ML estimates (not simulated directly):

| crystal | method | remark | W_sep [J m⁻²] |
|---|---|---|---|
| Au(001) on Ca-ended CaZrO3(010) (orthorhombic perovskite structure) | ML-r2SCAN+rVV10 | this method failed a lab check | 0.93 |
| LaAlO3 (10−10) (rhombohedral perovskite type) with a CuAu (101) overlayer | ML-r2SCAN+rVV10 | this method failed a lab check | 0.86 |
| Pt2Si (100) (ThH2 type) with an In (101) overlayer | ML-r2SCAN+rVV10 | this method failed a lab check | 2.18 |
| Hf-terminated SrHfO3 (010) (orthorhombic perovskite type) with a Cr (110) overlayer | ML-r2SCAN+rVV10 | this method failed a lab check | 1.75 |
| LaInO3 (100) (orthorhombic perovskite type) with a Mg (0001) overlayer | ML-r2SCAN+rVV10 | this method failed a lab check | 1.73 |
| Ag(111) on V2C(111) (ζ-Fe2N structure) | ML-r2SCAN+rVV10 | this method failed a lab check | 2.33 |
| TiAl-terminated Ti3AlN (111) (antiperovskite type) with a Sb (0001) overlayer | ML-r2SCAN+rVV10 | this method failed a lab check | 1.79 |
| Ti-terminated Ti5Si3 (10−11) (Mn5Si3 type) with a CuAu (101) overlayer | ML-r2SCAN+rVV10 | this method failed a lab check | 3.23 |
| K(110) on Ta2O5(111) (B-type pentoxide structure) | ML-r2SCAN+rVV10 | this method failed a lab check | 0.87 |
| RuAl(110) on Mg-ended KMgF3(001) (cubic perovskite structure) | ML-r2SCAN+rVV10 | this method failed a lab check | 0.54 |
| Rh(111) on Ti2N(110) (anti-rutile structure) | ML-r2SCAN+rVV10 | this method failed a lab check | 4.57 |
| Os(0001) on Ta2Si(101) (CuAl2 structure) | ML-r2SCAN+rVV10 | this method failed a lab check | 5.27 |